ML-r2SCAN+rVV10 gives Tl2NpI5Cl in I4mm an electron effective mass of 8.7 mₑ.

ML-r2SCAN+U gives Na2Ni(SO4)2·2H2O in P-1 an electron effective mass of 30 mₑ.

ML-r²SCAN predicts that ThAgAsS in P4/nmm has an electron effective mass of 0.28 mₑ.

ML-r2SCAN+U gives AgZnVO4 in I-4 an electron effective mass of 1.72 mₑ.

ML-r2SCAN+rVV10 predicts that DyAcTe3 in Cmcm has an electron effective mass of 0.45 mₑ.

ML-r²SCAN predicts that AgAlF6 in C2/m has an electron effective mass of 7.9 mₑ.

ML-r2SCAN+rVV10 predicts that Cu3NiBr8 in C2/m has an electron effective mass of 5.3 mₑ.

ML-r²SCAN gives MgAl4O7 in P4bm an electron effective mass of 0.46 mₑ.

ML-r²SCAN predicts that CaGa2Se2S2 in Cccm has an electron effective mass of 0.46 mₑ.

ML-r2SCAN+U predicts that CaCo2Ge4O12 in Cm has an electron effective mass of 7.7 mₑ.

ML-r2SCAN+U gives CuMoF6 in P-1 an electron effective mass of 6.0 mₑ.

ML-r²SCAN predicts that BaCuCrS3 in Cmcm has an electron effective mass of 1.22 mₑ.